Output of a DFT surrogate for real and hypothetical materials:

[ML-r2SCAN shifted to the HSE06 gap] LaMnUO6 (P312): refractive index at 589 nm (across c) = 2.28
[ML-r²SCAN] Pb3CuTi4O14 (R-3m): size of the spin polarisation at Fermi level = 44.6 %
[ML-r²SCAN] Sc6Zn2PtO (P-3): interband ε2 (0.75 eV) = 41.9
[ML-r²SCAN] La3CuGe3 (Imm2): size of the spin polarisation at Fermi level = 10.2 %
[ML-r²SCAN] CsRu4Al2As2 (P4/nmm): states at Fermi level with spin-orbit coupling = 0.502 per eV per atom
[ML-r²SCAN] La4NS3 (Cmmm): highest phonon frequency = 370 cm-1
[ML-r²SCAN] YIn4As5 (P3m1): net moment = 0.000 μB/atom
[ML-r2SCAN+U+rVV10] CuCa9O10 (C2/m): largest atomic moment = 0.73 μB
[ML-r2SCAN with HSE06 band edges] CaGa2O4 (Pna21), nitrogen-for-oxygen substitution, in the growth that favours it most (remark: further charges may be stable): formation energy with Fermi level at valence band top (charge -1) = 5.12 eV
[ML-r2SCAN+rVV10] La(111)/C-ended WC(0001): spacing = 1.66 Å
[ML-r2SCAN+rVV10] BPH4 (Pmmn), at 300 K: median speed (heat carriers) = 2.84 km/s
[ML-r²SCAN] YSc2Al (P-421c): states at the Fermi level = 0.87 per eV per atom
[ML-HSE] Y15Cr8Sn7TeO48 (P-1): estimated least direct gap = 3.46 eV
[ML-r²SCAN] TmZnAl (P63/mmc): reflectance (550 nm) = 44.4 %
[ML-r2SCAN+U] Sr4MgV3O12 (I4/mmm): hole mass (in the ab plane) = 4.0 m_e
[ML-HSE] MgInGaSe4 (I-4): reflectance below the gap = 0.167
[ML-r2SCAN with HSE06 band edges] BiIrS (P213), H on S's site, in the growth that favours it most (remark: further charges may be stable): formation energy with Fermi level at valence band top (charge 0) = 2.57 eV
[ML-r²SCAN] Ni4Sb5Zn (P4/mmm): interband ε2 (0.5 eV) = 82
[ML-r²SCAN] MgZnScAlS5 (P3m1): largest harvesting figure = 0.50 GPa
[ML-r2SCAN+U+rVV10] FrMnInBr4F2 (P-1): elastic constant (C33) = 36 GPa
[ML-r²SCAN] RuMoSn4 (F-43m): Debye temperature = 282 K
[ML-r2SCAN+rVV10 shifted to the HSE06 gap] Cs6HBr2I3 (C2/m): onset of direct absorption at 10 per μm = 4.84 eV
[ML-r²SCAN] LaRh3 (Pm-3m): states at the Fermi level = 0.84 per eV per atom
[ML-HSE] Ag2TeSeS2 (Cc), (010) surface, from the bulk band edges: electron affinity = 4.24 eV
[ML-r2SCAN+rVV10] Rb2Y4Sn2S11 (P4/ncc): estimated least direct gap = 1.98 eV
[ML-r²SCAN] CaNiGe2 (Pmmn): elastic constant (C12) = 45 GPa
[ML-r²SCAN] V2Te4O13 (P-1): estimated least direct gap slope with log volume = 1.73 eV
[ML-r2SCAN with spin–orbit coupling] KBaYWO6 (P4/nmm): valence spin splitting coefficient α = 0.0000 eV Å
[ML-r²SCAN] Ba2Sr2CrNi4Ag (C2/m): resistivity times mean free path along worst axis = 69 ×10⁻¹⁶ Ω m²
[ML-r2SCAN+rVV10] C6H16N2O6 (P21): gap slope with pressure = -15 meV/GPa
[ML-r²SCAN] Rb3Ga2AlSe6 (I-4): longitudinal sound speed = 3.02 km/s
[ML-r2SCAN+rVV10 shifted to the HSE06 gap] Rb2SeI2Br4 (I4/m): refractive index at long wavelengths = 2.48